Estimated by a model fitted to DFT

{"formula": "BaCu2Se2(101) (Pnma) deposited on indium monoselenide (0001) (P6_3/mmc)", "xc": "ML-estimated r2SCAN+rVV10", "work of separation W_sep [J/m2]": 0.3}
{"formula": "I4/mmm TiGa3(001) on Fm-3m Co(100)", "xc": "ML-estimated r2SCAN+rVV10", "work of separation W_sep [J/m2]": 4}
{"formula": "tungsten carbide (11-20) (P-6m2) deposited on silica(101) (I-42d)", "xc": "ML-estimated r2SCAN+rVV10", "remark": "this method failed a lab check: work of separation", "work of separation W_sep [J/m2]": 2.6}
{"formula": "Cmcm HfSi2(001) on P6/mmm LaCu2(0001)", "xc": "ML-estimated r2SCAN+rVV10", "work of separation W_sep [J/m2]": 3}